| Compound | Method | Interfacial energy per unit area (γ$_{int}$) [J/m^2] |
|---|---|---|
| Sr contact on diamond(111) | ML-r²SCAN | 3.20 |
| Rh$_{2}$Ge contact on O-terminated diamond(001) | ML-r²SCAN | -0.58 |
| Gd contact on diamond(001) | ML-r²SCAN | 2.11 |
| VPd$_{3}$ contact on AlSb(001) | ML-r²SCAN | -0.46 |